Machine-learning estimates, not calculations

Compound; Functional; Remark; Work of separation [J m-2]
Fm-3m Au(100) on F-43m CdTe(110); surrogate r2SCAN+rVV10; this method failed a lab check: work of separation; 1